Output of a DFT surrogate for known or invented materials (not first-principles results).

cubic Ir₇Al₆Si₈ in Im3̄m, cubic / ML-r2SCAN meta-GGA / states at the Fermi level: 0.201 per eV per atom
hexagonal KY₃Zn₄Ga₄Pt₂ in P6₃/mmc, hexagonal / ML-r2SCAN meta-GGA / states at the Fermi level: 0.393 per eV per atom
orthorhombic CaFeCo₂Pt₃ in Pmmn, orthorhombic / ML-r2SCAN meta-GGA / states at the Fermi level: 0.511 per eV per atom
orthorhombic BaCa₁₀Sr₂ in Cmmm, orthorhombic / ML-r2SCAN meta-GGA / states at the Fermi level: 1.24 per eV per atom
orthorhombic La₂IrIn in Pnma, orthorhombic / ML-r2SCAN meta-GGA / states at the Fermi level: 0.79 per eV per atom
Ti2CuZn3 in Pmm2 / ML-r2SCAN meta-GGA / states at the Fermi level: 0.492 per eV per atom
orthorhombic La₂Ni₃In₅ in Cmc2₁, orthorhombic / ML-r2SCAN meta-GGA / states at the Fermi level: 0.629 per eV per atom
orthorhombic Y₁₈Al₁₇Ga₃Ir₁₈ in Cmmm, orthorhombic / ML-r2SCAN meta-GGA / states at the Fermi level: 0.510 per eV per atom
monoclinic K₆ZrTaGe₃C in Cm, monoclinic / ML-r2SCAN meta-GGA / states at the Fermi level: 0.353 per eV per atom
orthorhombic Al₉Ni₂Ru₆Rh in Pmma, orthorhombic / ML-r2SCAN meta-GGA / states at the Fermi level: 0.409 per eV per atom
tetragonal Ga₂Ge₂Ir₂Pd in I4/mmm, tetragonal / ML-r2SCAN meta-GGA / states at the Fermi level: 0.337 per eV per atom
cubic Ba₂ScNb₁₂SnO₈ in Fm3̄m, cubic / ML-r2SCAN meta-GGA / states at the Fermi level: 0.463 per eV per atom